Read every value below as a machine-learned estimate of what the stated method would give, not as a calculation or measurement. Some random noise has been added.

ML-estimated r2SCAN+rVV10 relaxed film-substrate work of separation for the K(110)-on-rock salt-type TiC(110) interface carrying 9.3 O atoms per square nanometre (remark: this method has passed no lab check, and failed one on pairs that react): about 2.09 J/m².
The ML-estimated r2SCAN prediction for the work of separation of a film of Ni(111) on Hf-ended orthorhombic perovskite-type SrHfO3(010) with 1.0e15 atoms/cm² of Cl at the interface (remark: not checked against measurements) is 0.5 J/m2.
Applied to TiN(001) in contact with Mo-ended A15-type Mo3Si(110) across an interface containing 7.9e14 N atoms per square centimetre (remark: this method has passed no lab check, and failed one on pairs that react), ML-estimated r2SCAN+rVV10 gives the relaxed film-substrate work of separation as 2.2 J/m2.
ML-estimated r2SCAN+rVV10 | the Sn(100)-on-rock salt-type NbC(001) interface carrying O at 0.75 monolayer coverage (remark: this method has passed no lab check, and failed one on pairs that react) | relaxed adhesion energy (work per area to split the interface, minimized over which surface keeps the impurity) | 1.23 J/m²
For Rh(111) on OsO2(101) (rutile structure) with N impurities at 1.3e15 cm⁻² where the two meet (remark: this method has passed no lab check, and failed one on pairs that react), the ML-estimated r2SCAN+rVV10 relaxed work of separation (cost per unit area of detaching the film, with the impurity on the more favourable face) is 0.8 J/m2.
What does ML-estimated r2SCAN give for the interfacial work of separation of the TiN(001)/Ti-ended Ti3AlC2(0001) (312 MAX structure) interface after the addition of C at a dose of 1.3e15 cm^-2 (remark: not checked against measurements)? 1.03 J/m2.
The impurity-modified work of separation obtained with ML-estimated r2SCAN+rVV10 for the Pd(001)/Si3N4(0001) (β-silicon nitride structure) boundary decorated with S at an areal density of 5.3 nm^-2 (remark: this method failed its lab check) is 0.7 J/m².
This section concerns an interface holding 6.7 Cl atoms per square nanometre between W(110) and MgO(110) (rock salt structure) (remark: not checked against measurements), whose relaxed work of separation in ML-estimated r2SCAN is about 0.04 J/m².
Estimated work of separation for Sc(0001) on sinoite-type Si2N2O(110) with 3.0 O atoms per square nanometre trapped beneath the film (remark: this method failed its lab check) (ML-estimated r2SCAN+rVV10): 2.81 J/m².
For N-ended TaN(10-12) (tungsten carbide structure) covered first with B at 2.33 monolayer coverage and then with Bi(0001) (remark: this method has passed no lab check, and failed one on pairs that react), we find the ML-estimated r2SCAN+rVV10 work of separation (relaxed, with the impurity staying on whichever surface gives the lower energy) to be about 0.4 J/m².
Applied to W(110) on orthorhombic perovskite-type CaZrO3(001) with an amount of B equivalent to 1/2 ML where the two meet (remark: not checked against measurements), ML-estimated r2SCAN gives the relaxed work of separation (impurity left on the energetically preferred surface) as 1.9 J/m².
